These calculated values have been blurred a little, so none is exact

Task: estimate the approximate HSE06 result for Ga at a site normally held by Si as a nearest neighbour of Cl occupying one C site in 4H-SiC.
Answer: 0/-1 charge-state transition energy above the VBM 3.4 eV

Q: What does approximate HSE06 give for P on Si's site in HfSiO4 (I41/amd) (remark: some electrons of P_Si(-3) may be the host's own)?
A: The ε(-1/-3) above the valence band maximum is 6.07 eV.

Task: estimate the approximate HSE06 result for N on O's site next to Sc on Zr's site in monoclinic ZrO2 (remark: N_O–Sc_Zr(+4) may not be converged; the host may rearrange around N_O–Sc_Zr(+3)).
Answer: ε(+4/+3) referenced to the valence band edge 1.41 eV

Q: What does approximate HSE06 give for La on the Hf sublattice as a nearest neighbour of C on the O sublattice in polar orthorhombic HfO2 (remark: the host may rearrange around C_O–La_Hf(+5); C_O–La_Hf(+5) may not be converged)?
A: The +5/+1 level relative to the VBM is 3.08 eV.

Task: estimate the approximate HSE06 result for a single O interstitial as a nearest neighbour of the Ge-on-La substitution in hexagonal La2O3 (P-3m1).
Answer: +3/+2 ionization level above the VBM 1.07 eV